Approximate values from a learned model for possibly hypothetical materials (not first-principles results)

Within ML-r2SCAN, KEr2Ag3Te5 (space group Cmcm) is found to have a hole mass of 0.37 m_e. Within ML-r2SCAN+rVV10, Al₆Sb₄Te₃ (space group No. 146) is found to have a hole mass of 0.62 m_e. Within ML-r2SCAN, FrFeReH3O7 (space group P21) is found to have a hole mass of 14.2 m_e. Within ML-r2SCAN, C₂Cd₁₂O₁₉Pd₃Sr₂ (space group No. 1) is found to have a hole mass of 5.1 m_e. Within ML-r2SCAN+U, Ga₂Mg₅Se₁₀ (space group No. 14) is found to have a hole mass of 1.89 m_e. Ag₇F₁₂V (space group No. 148) was studied in ML-r2SCAN, where its hole mass equals 4.2 m_e. C38H30Cl2O2P2Mn (space group P-1) was studied in ML-r2SCAN+rVV10, where its hole mass equals 33 m_e. Within ML-r2SCAN+rVV10, Sr(AlF4)2 (space group P-3m1) is found to have a hole mass of 7.1 m_e. ZnCrF5 (space group P-1) was studied in ML-r2SCAN+U, where its hole mass equals 10.7 m_e. GeNbO₄ (space group No. 14) was studied in ML-r2SCAN, where its hole mass equals 2.39 m_e. Within ML-r2SCAN+rVV10, Ba₅Ca₃MgTe₁₁Zr (space group No. 166) is found to have a hole mass of 0.62 m_e. C₂LiO₂ (space group No. 14) was studied in ML-r2SCAN, where its hole mass equals 4.4 m_e. C9H17NO3 (space group P21) was studied in ML-r2SCAN+rVV10, where its hole mass equals 11.4 m_e. Within ML-r2SCAN+U, Au₃F₂O₈P₂V (space group No. 141) is found to have a hole mass of 1.82 m_e. CoLi₄O₆Si (space group No. 5) was studied in ML-r2SCAN+U, where its hole mass equals 3.03 m_e. Within ML-r2SCAN+U, BaMnO2At (space group Cmcm) is found to have a hole mass of 1.96 m_e.